Machine-learning estimates, not calculations

- Y3Al5O12 (Ia-3d), Cl migration by the vacancy mechanism, garnet, on O's site, paired with a vacancy of O, charge +3: ML-estimated HSE06 hybrid DFT migration barrier 1.9 eV
- ZnTe (F-43m), B migration by the interstitial mechanism, zinc-blende, charge +3: ML-estimated r2SCAN meta-GGA migration barrier 0.94 eV
- LiO3Ta (R3c, No. 161), cobalt diffusing interstitially, rhombohedral, +1 charge state: estimated HSE06 hybrid DFT migration barrier 1.41 eV
- HfO2 (P21/c), P migration by the vacancy mechanism, monoclinic, on O's site, paired with a vacancy of O, charge -1: ML-predicted r2SCAN meta-GGA migration barrier 3.1 eV
- O2Zr (P2_1/c, No. 14), vanadium diffusing interstitially, monoclinic, +3 charge state: surrogate r2SCAN meta-GGA migration barrier 2.43 eV
- AlAs (F-43m, No. 216), calcium diffusing interstitially, zinc-blende, +2 charge state: estimated HSE06 hybrid DFT migration barrier 1.58 eV
- C (Fd-3m, No. 227), silver diffusing interstitially, diamond-cubic, +1 charge state: ML-estimated r2SCAN meta-GGA migration barrier 2.28 eV
- TiO2 (I41/amd), Sn migration by the interstitial mechanism, anatase, charge 0: ML-predicted r2SCAN meta-GGA migration barrier 1.04 eV
- O3Y2 (Ia-3, No. 206), phosphorus–vacancy pair moving on the oxygen sublattice, bixbyite, +1 charge state: ML-estimated r2SCAN meta-GGA migration barrier 2.01 eV
- SiC (P63mc), F migration by the vacancy mechanism, 4H, on C's site, paired with a vacancy of C, charge 0: estimated HSE06 hybrid DFT migration barrier 3.66 eV
- O4SiZr (I4_1/amd, No. 141), nitrogen diffusing interstitially, zircon-type, -1 charge state: ML-estimated r2SCAN meta-GGA migration barrier 1.26 eV
- ZnO (P63mc), Fe migration by the vacancy mechanism, wurtzite, on Zn's site, paired with a vacancy of Zn, charge 0: estimated r2SCAN meta-GGA migration barrier 1.51 eV
- CaF2 (Fm-3m, No. 225), antimony–vacancy pair moving on the calcium sublattice, fluorite-type, +1 charge state: ML-estimated HSE06 hybrid DFT migration barrier 2.69 eV
- Ga2O3 (C2/m, No. 12), selenium–vacancy pair moving on the oxygen sublattice, β-phase, +2 charge state: ML-predicted r2SCAN meta-GGA migration barrier 2.4 eV
- AlLaO3 (R-3c, No. 167), gallium diffusing interstitially, rhombohedral, +1 charge state: estimated HSE06 hybrid DFT migration barrier 0.98 eV
- O2Sn (P4_2/mnm, No. 136), scandium diffusing interstitially, rutile, +3 charge state: ML-predicted HSE06 hybrid DFT migration barrier 0.54 eV